Q: What does ML-r²SCAN give for Rb₃NaBaW₃O₁₂ [Ia3̄, No. 206]?
A: The universal anisotropy index is 0.19.

Task: estimate the ML-r²SCAN result for HfTi₃W₂Al₂ [Pn3̄m, No. 224].
Answer: universal anisotropy index 0.5

Task: estimate the ML-r²SCAN result for SiAg4Au [C2/m].
Answer: universal anisotropy index 3

Q: What does ML-r²SCAN+rVV10 give for SnNb₅Se₈ [C2/m, No. 12]?
A: The universal anisotropy index is 1.2.

Task: estimate the ML-r²SCAN result for Mo₄GaSnC₂ [P6̄m2, No. 187].
Answer: universal anisotropy index 0.3

Task: estimate the ML-r²SCAN result for PtAsS3 [P21/c].
Answer: universal anisotropy index 5

Q: What does ML-r²SCAN+rVV10 give for Mg₅Al₄Zn₃Te₁₄ [P4̄2₁c, No. 114]?
A: The universal anisotropy index is 0.9.

Task: estimate the ML-r²SCAN result for Rb₂Nb₃MoPN₇ [Pmm2, No. 25].
Answer: universal anisotropy index 2.6

Task: estimate the ML-r²SCAN result for AgRuF₅ [P2₁/c, No. 14].
Answer: universal anisotropy index 2.4

Task: estimate the ML-r²SCAN result for TbNi3B2 [Imma].
Answer: universal anisotropy index 0.21

Q: What does ML-r²SCAN give for Cd₃Ge [Pnma, No. 62]?
A: The universal anisotropy index is 1.0.

Q: What does ML-r²SCAN give for Ba₂TiPdAs₄ [Amm2, No. 38]?
A: The universal anisotropy index is 0.5.

Q: What does ML-r²SCAN give for BaSr12Au6 [Im-3]?
A: The universal anisotropy index is 0.20.

Task: estimate the ML-r²SCAN result for Zr₅Rh [Cmmm, No. 65].
Answer: universal anisotropy index 0.4

Task: estimate the ML-r²SCAN+rVV10 result for Ag₃Bi₃MnSe₈ [R3̄m, No. 166].
Answer: universal anisotropy index 0.7

Task: estimate the ML-r²SCAN+U result for CaCr3O(AsO4)3 [P21/m].
Answer: universal anisotropy index 0.6

Task: estimate the ML-r²SCAN+U result for La₂NiPdO₆ [Ibam, No. 72].
Answer: universal anisotropy index 0.27

Task: estimate the ML-r²SCAN result for magnesium fluorotitanate [Fm3̄m, No. 225].
Answer: universal anisotropy index 2.7

Q: What does ML-r²SCAN give for TiInPd3Au5 [R-3m]?
A: The universal anisotropy index is 1.5.

Q: What does ML-r²SCAN give for KV₃O₆(SeO₃)₂ [P6₃, No. 173]?
A: The universal anisotropy index is 1.9.

Q: What does ML-r²SCAN give for Zr₂Co₂Si [C2/c, No. 15]?
A: The universal anisotropy index is 0.7.

Q: What does ML-r²SCAN+rVV10 give for La6PdSb2 [P-62m]?
A: The universal anisotropy index is 0.16.

Task: estimate the ML-r²SCAN+rVV10 result for C₁₂H₁₂Cl₃N₂Sb [P1̄, No. 2].
Answer: universal anisotropy index 4

Task: estimate the ML-r²SCAN result for Pd(BCl4)Cl [P4/n].
Answer: universal anisotropy index 2.5